Learned estimates of DFT results for real and hypothetical materials (not calculations)

When a film of Fe2B (101) (I4/mcm) on Li2CN2 (101) (I4/mmm) is calculated with ML-r2SCAN+rVV10 with HSE06 band edges (remark: this method failed a lab check), the Φ_Bn is 2.32 eV.